MgB$_{2}$SnAs$_{4}$ (space group I-42m) by ML-GW (G0W0@r²SCAN) -> predicted bandgap energy 1.14 eV
(100)-oriented K$_{4}$IrCuSn$_{9}$ surface (space group Fmm2) by ML-r²SCAN+rVV10 -> E$_{surf}$ 0.37 J/m^2
Ta$_{3}$NiC (space group Cmcm) by ML-GGA-PBEsol -> ρ(300 K) 58 micro-ohm cm
Ru (0001)/Li$_{2}$O (111) interface by ML-r²SCAN+rVV10 with HSE06 band edges -> n-type Schottky barrier height 5.19 eV
amorphous Ge–Te–Se (13 at.% Ge, 12 at.% Te and 75 at.% Se) by ML-HSE (remark: a learned potential made the glass) -> predicted bandgap energy with band tails omitted 2.02 eV
CoPtF$_{6}$ (space group P-31c) by ML-r²SCAN+U and HSE06 -> electronic dielectric constant 2.97
Al$_{2}$SnTe (space group I-42d) by ML-DFT-LDA -> modulus of elasticity in shear 24.2 GPa
BaCdGeS$_{4}$ (space group Fdd2) by ML-r²SCAN -> r2SCAN high-frequency relative permittivity 4.80
Sc$_{4}$BiSe$_{4}$ (space group I4/m), neutral Se vacancy defect, Se-rich by ML-r²SCAN -> defect formation energy 4.28 eV
RhNbO$_{4}$ (space group C2/m), neutral O vacancy defect, O-rich by ML-r²SCAN -> defect formation energy 3.51 eV
NaBeTeSe (space group Cc), (010) surface, from the bulk band edges by ML-HSE -> IP 4.96 eV
CaZn(BO3)F (space group P-6) by ML-GW (G0W0@r²SCAN) -> predicted bandgap energy 6.79 eV
F-43m BAs(110) on R-3c IrF3(0001) by ML-r²SCAN+rVV10 with HSE06 band edges -> valence band step from IrF$_{3}$ to BAs 0.82 eV
film of cubic GaAs (111)B on trigonal Ta$_{2}$C (0001), coincidence cell 4 by ML-r²SCAN+rVV10 (remark: this method failed a lab check) -> work of separation W$_{sep}$ 3.62 J/m^2
interface of InGaAs (50% In) with InAsP (93.75% P) grown on AlAs$_{0.4375}$Sb$_{0.5625}$(001) by ML-HSE06 with spin–orbit coupling (remark: this method failed a lab check) -> valence band step from InAs$_{0.0625}$P$_{0.9375}$ to In$_{0.5}$Ga$_{0.5}$As 0.40 eV
interface of In$_{0.5625}$Al$_{0.4375}$As$_{0.0625}$P$_{0.9375}$ with AlGaAs (37.5% Al) grown on GaAs(110) by ML-HSE06 with spin–orbit coupling (remark: this method failed a lab check) -> valence band step from Al$_{0.375}$Ga$_{0.625}$As to In$_{0.5625}$Al$_{0.4375}$As$_{0.0625}$P$_{0.9375}$ -0.41 eV